# Machine-learning estimates for known or invented materials

Calculations on a (011)-oriented HoMgMn surface (#74) with ML-RPBE yield an adsorption energy of H by RPBE of -0.6 eV.

With ML-DFT (r2SCAN), we obtain for amorphous tin hafnium oxide (Hf/(Sn+Hf) = 0.38) (remark: a learned potential made the glass) a static dielectric constant of 16.

With ML-r²SCAN with HSE06 band edges, we obtain for MoPt2Si3 on Si(110), with segregated Y (remark: this method failed a lab check) an electron barrier of 0.5 eV.

Calculations on C12H16Cl2N2Si (P-1) with ML-r²SCAN+rVV10 yield a hole mass of 8 m_e.

Calculations on the Ba2TiSi2O8 (100)/Cu3NbSe4 (100) heterointerface with ML-r²SCAN+rVV10 with HSE06 band edges yield a valence offset (film less substrate) of -2.7 eV.

With ML-DFT (r2SCAN), we obtain for a (100)-oriented Ga4Mo3Th2 surface (#14) a work function of 3.9 eV.

Calculations on a H atom occupying an O lattice site (H_O) in Ga2O7Si2 (#14) with ML-hybrid DFT (HSE06) (remark: further charges may be stable) yield a transition level above valence band (0/-1) of 4.7 eV.

Calculations on I41/amd ZrSiO4(100) on F-43m AlAs(110) with ML-r²SCAN+rVV10 with HSE06 band edges yield a valence offset (film less substrate) of -4.0 eV.